- monoclinic ordered AgInTe₀.₅Se₁.₅ (space group C2), sulfur atom occupying a selenium lattice site, at the allowed chemical potentials that minimize its formation energy: ML-r2SCAN+rVV10 with HSE06 band edges (remark: further charges may be stable) midgap formation energy 0.07 eV
- rhombohedral ordered CdS₀.₅Se₀.₅ (space group R3m), sodium atom occupying a cadmium lattice site, at the allowed chemical potentials that minimize its formation energy: ML-r2SCAN+rVV10 with HSE06 band edges (remark: further charges may be stable) midgap formation energy 0.69 eV
- CsAgTe (space group I4/mmm), Sb on Te's site, in the growth that favours it most: ML-r2SCAN+rVV10 with HSE06 band edges (remark: further charges may be stable) midgap formation energy 1.00 eV
- tetragonal calcium tin sulfide Ca₂SnS₄ (space group P4̄), nitrogen atom occupying a sulfur lattice site, at the allowed chemical potentials that minimize its formation energy: ML-r2SCAN+rVV10 with HSE06 band edges (remark: further charges may be stable) midgap formation energy 3.22 eV
- hexagonal gallium nitride GaN (space group P6₃mc), cerium atom occupying a gallium lattice site: an ML model of the study of a defect (r2SCAN, against HSE06's band edges, with one trapped carrier's self-interaction removed) (remark: further charges may be stable) defect formation energy at mid-gap under the most favorable growth conditions 2.18 eV
- Sr2PO3N (space group Pnma), Li on Sr's site, in the growth that favours it most: ML-r2SCAN with HSE06 band edges (remark: further charges may be stable) midgap formation energy 1.05 eV
- orthorhombic hafnium tin telluride HfSnTe₃ (space group Pnma), tellurium-on-tin antisite defect, at the allowed chemical potentials that minimize its formation energy: ML-r2SCAN+rVV10 with HSE06 band edges (remark: further charges may be stable) midgap formation energy 1.24 eV
- CaPt3O6 (space group Cmmm), Si on O's site, in the growth that favours it most: ML-r2SCAN with HSE06 band edges (remark: further charges may be stable) midgap formation energy 6.89 eV
- cubic RhPSe (space group P2₁3), fluorine atom occupying a selenium lattice site, at the allowed chemical potentials that minimize its formation energy: ML-r2SCAN with HSE06 band edges (remark: further charges may be stable) midgap formation energy 1.85 eV
- monoclinic Ni₂YDyAs₄Se₁₂ (space group Pm), vacant dysprosium site, at the allowed chemical potentials that minimize its formation energy: ML-r2SCAN+rVV10 with HSE06 band edges (remark: further charges may be stable) midgap formation energy 0.99 eV
- Ba2Pb3O8 (space group C2/m), interstitial O, in the growth that favours it most: ML-r2SCAN with HSE06 band edges (remark: further charges may be stable) midgap formation energy 1.70 eV
- tetragonal magnesium yttrium oxide MgY₂O₄ (space group P4₁22), yttrium-on-magnesium antisite defect, at the allowed chemical potentials that minimize its formation energy: ML-r2SCAN with HSE06 band edges (remark: further charges may be stable) midgap formation energy -1.26 eV
- pyrochlore In₂Ge₂O₇, indium self-interstitial, at the allowed chemical potentials that minimize its formation energy: ML-r2SCAN with HSE06 band edges (remark: further charges may be stable) midgap formation energy 2.03 eV
- triclinic hafnium silver tungsten oxide HfAgW₂O₈ (space group P1̄), silver-on-hafnium antisite defect, at the allowed chemical potentials that minimize its formation energy: ML-r2SCAN with HSE06 band edges (remark: further charges may be stable) midgap formation energy 1.16 eV
- monoclinic barium zirconium oxide Ba₂Zr₃O₈ (space group P2₁/c), scandium atom occupying a zirconium lattice site, at the allowed chemical potentials that minimize its formation energy: ML-r2SCAN with HSE06 band edges (remark: further charges may be stable) midgap formation energy 0.17 eV